RuAl/GaN(0001) metal-semiconductor junction | ML-r²SCAN | interface energy 2.03 J/m²
SnP3/4H-SiC(0001) metal-semiconductor junction | ML-r²SCAN | interface energy 1.44 J/m²
Y5Ge3/6H-SiC(0001) metal-semiconductor junction | ML-r²SCAN | interface energy 1.57 J/m²
IrSn/6H-SiC(000-1) metal-semiconductor junction | ML-r²SCAN | interface energy 1.13 J/m²
Mg/AlN(000-1) metal-semiconductor junction | ML-r²SCAN | interface energy 1.32 J/m²
WP2/InP(110) metal-semiconductor junction | ML-r²SCAN | interface energy 1.46 J/m²
Hf5Si3/Si(100) metal-semiconductor junction, with segregated Cl | ML-r²SCAN | interface energy 0.77 J/m²
NbPt2/CdSe(0001) metal-semiconductor junction | ML-r²SCAN | interface energy 1.21 J/m²
WSi2/CdTe(001) metal-semiconductor junction | ML-r²SCAN | interface energy 2.06 J/m²
TaPt3/ZnS(001) metal-semiconductor junction | ML-r²SCAN | interface energy 1.53 J/m²
ScGa/Cd2SeTe(001) metal-semiconductor junction | ML-r²SCAN | interface energy -0.78 J/m²
Nb on AlGaSb2(001) | ML-r²SCAN | interface energy 0.49 J/m²
RuAl/GaP(110) metal-semiconductor junction | ML-r²SCAN | interface energy 0.87 J/m²
ScGa2/AlP(001) metal-semiconductor junction | ML-r²SCAN | interface energy 0.50 J/m²
VSi2/GaN(10-10) metal-semiconductor junction | ML-r²SCAN | interface energy 2.00 J/m²
ZrPd3/diamond(100) metal-semiconductor junction | ML-r²SCAN | interface energy 4.57 J/m²
Hf3Si2/InGaP2(001) metal-semiconductor junction | ML-r²SCAN | interface energy 0.11 J/m²
PtSn/AlGaN2(000-1) metal-semiconductor junction | ML-r²SCAN | interface energy 2.18 J/m²
ErSi/Ge(100) metal-semiconductor junction | ML-r²SCAN | interface energy 0.17 J/m²
ZrCu5 on diamond(001) | ML-r²SCAN | interface energy 3.30 J/m²
NiAs2/Si(100) metal-semiconductor junction, with segregated N | ML-r²SCAN | interface energy 0.66 J/m²
Mg5Ga2 on β-Ga2O3(100) | ML-r²SCAN | interface energy -2.29 J/m²
AuPb3 on F-terminated diamond(001) | ML-r²SCAN | interface energy -3.48 J/m²
TiNi2Ga on CdS(10-10) | ML-r²SCAN | interface energy 0.12 J/m²
NbSi2 on InAlAs2(110) | ML-r²SCAN | interface energy 1.51 J/m²
CrB2 on CdS(0001) | ML-r²SCAN | interface energy 1.45 J/m²
Sc5Si3 on CdTe(110) | ML-r²SCAN | interface energy -0.13 J/m²
Rh2Si/GaN(0001) metal-semiconductor junction | ML-r²SCAN | interface energy 1.77 J/m²
NiZn/4H-SiC(0001) metal-semiconductor junction | ML-r²SCAN | interface energy 1.35 J/m²
LaIr5 on Si(001), with segregated Ca | ML-r²SCAN | interface energy -1.72 J/m²
ZrRh3/AlSb(001) metal-semiconductor junction | ML-r²SCAN | interface energy 0.01 J/m²
NbIr/InP(100) metal-semiconductor junction | ML-r²SCAN | interface energy 0.52 J/m²